Values estimated by a neural network for real and hypothetical materials.

[ML-r²SCAN+rVV10] Si25S75 glass (remark: a learned potential made the glass): formation energy per atom (E_form) = -0.48 eV per atom
[ML-r²SCAN+rVV10] 59ZnO–28GeO2–13SiO2 glass (mol%) (remark: a learned potential made the glass): formation energy per atom (E_form) = -1.86 eV per atom
[ML-r²SCAN] Fe62B20Ni18 glass (remark: a learned potential made the glass): formation energy per atom (E_form) = 0.01 eV per atom
[ML-r²SCAN+rVV10] 70.2SiO2–23.4TiO2–6.4B2O3 glass (mol%) (remark: a learned potential made the glass): formation energy per atom (E_form) = -2.98 eV per atom
[ML-r²SCAN+rVV10] Al14As60S26 glass (remark: a learned potential made the glass): formation energy per atom (E_form) = -0.31 eV per atom
[ML-r²SCAN+rVV10] 82SiO2–14BaO–4WO3 glass (mol%) (remark: a learned potential made the glass): formation energy per atom (E_form) = -3.01 eV per atom
[ML-r²SCAN+rVV10] amorphous Si75P16Ti9 oxide (remark: a learned potential made the glass): formation energy per atom (E_form) = -2.88 eV per atom
[ML-r²SCAN+rVV10] Ge37Sn10Te24Se29 glass (remark: a learned potential made the glass): formation energy per atom (E_form) = -0.09 eV per atom